{"formula": "TaPO5", "sg": "P-4m2, #115", "case": "(110)-oriented surface, from the bulk band edges", "xc": "ML-r²SCAN", "E_vac − E_VBM [eV]": 9.0}
{"formula": "Sr9Ca17CdO27", "sg": "R3m, #160", "case": "(11-20)-oriented surface, from the bulk band edges", "xc": "ML-HSE", "E_vac − E_VBM [eV]": 4.7}
{"formula": "pyrochlore Sm2Hf2O7", "case": "(311)-oriented surface, from the bulk band edges", "xc": "ML-HSE", "remark": "4f levels left out", "E_vac − E_VBM [eV]": 6.1}
{"formula": "RhTaO4", "sg": "I41md, #109", "case": "(100)-oriented surface, from the bulk band edges", "xc": "ML-HSE", "E_vac − E_VBM [eV]": 7.3}
{"formula": "Na6HgSe4", "sg": "P63mc, #186", "case": "(10-10)-oriented surface, from the bulk band edges", "xc": "ML-r2SCAN+rVV10", "E_vac − E_VBM [eV]": 4.0}
{"formula": "CdSnAsP", "sg": "I212121", "case": "(010) surface, from the bulk band edges", "xc": "ML-r²SCAN", "E_vac − E_VBM [eV]": 5.2}
{"formula": "ordered BeTe0.2S0.8", "sg": "I-4m2, #119", "case": "(001)-oriented surface, from the bulk band edges", "xc": "ML-r2SCAN+rVV10", "E_vac − E_VBM [eV]": 5.6}
{"formula": "BeSiSb2", "sg": "I-42d, #122", "case": "(102)-oriented surface, from the bulk band edges", "xc": "ML-HSE", "E_vac − E_VBM [eV]": 4.9}
{"formula": "Cu4SnAs4P6", "sg": "P21/c, #14", "case": "(111)-oriented surface, from the bulk band edges", "xc": "ML-HSE", "E_vac − E_VBM [eV]": 5.2}
{"formula": "ordered Ba0.5Sr3.5MnTi3O12", "sg": "Amm2, #38", "case": "(100)-oriented surface, from the bulk band edges", "xc": "ML-HSE", "E_vac − E_VBM [eV]": 6.0}
{"formula": "CsNdP4O12", "sg": "P21", "case": "(101) surface, from the bulk band edges", "xc": "ML-HSE", "remark": "4f levels left out", "E_vac − E_VBM [eV]": 8.8}
{"formula": "Ba2GeSe4", "sg": "P21/m", "case": "(001) surface, from the bulk band edges", "xc": "ML-HSE", "E_vac − E_VBM [eV]": 4.5}
{"formula": "NiGa2Se4", "sg": "P-3m1, #164", "case": "(0001)-oriented surface, from the bulk band edges", "xc": "ML-HSE", "E_vac − E_VBM [eV]": 5.1}
{"formula": "La2Ti2O7", "sg": "P-1", "case": "(01-1) surface, from the bulk band edges", "xc": "ML-HSE", "E_vac − E_VBM [eV]": 7.6}
{"formula": "AuScO3", "sg": "P-31c, #163", "case": "(0001)-oriented surface, from the bulk band edges", "xc": "ML-HSE", "E_vac − E_VBM [eV]": 7.6}
{"formula": "Ho2Ti2O7 (holmium titanate)", "sg": "P21, #4", "case": "(001)-oriented surface, from the bulk band edges", "xc": "ML-HSE", "remark": "4f levels left out", "E_vac − E_VBM [eV]": 7.7}
{"formula": "Ra3Pb6Te2Se7", "sg": "P-31m, #162", "case": "(10-12)-oriented surface, from the bulk band edges", "xc": "ML-HSE", "E_vac − E_VBM [eV]": 4.5}
{"formula": "SrSe3", "sg": "P-421m, #113", "case": "(101)-oriented surface, from the bulk band edges", "xc": "ML-r2SCAN+rVV10", "E_vac − E_VBM [eV]": 5.1}
{"formula": "C12H12AgNO3S", "sg": "P21, #4", "case": "(101)-oriented surface, from the bulk band edges", "xc": "ML-r2SCAN+rVV10", "E_vac − E_VBM [eV]": 5.5}
{"formula": "Ba2CdB6O12", "sg": "R-3, #148", "case": "(01-15)-oriented surface, from the bulk band edges", "xc": "ML-r²SCAN", "E_vac − E_VBM [eV]": 6.7}
{"formula": "Cu2CdGeSe4 (copper cadmium germanium selenide)", "sg": "P21/c, #14", "case": "(010)-oriented surface, from the bulk band edges", "xc": "ML-HSE", "E_vac − E_VBM [eV]": 5.6}
{"formula": "CsCuO", "sg": "I4/mmm, #139", "case": "(001)-oriented surface, from the bulk band edges", "xc": "ML-r²SCAN", "E_vac − E_VBM [eV]": 2.7}
{"formula": "Ge2Si", "sg": "P-42m, #111", "case": "(001)-oriented surface, from the bulk band edges", "xc": "ML-r²SCAN", "E_vac − E_VBM [eV]": 4.8}
{"formula": "ThH8C5N4O", "sg": "Amm2", "case": "(113) surface, from the bulk band edges", "xc": "ML-HSE", "E_vac − E_VBM [eV]": 6.9}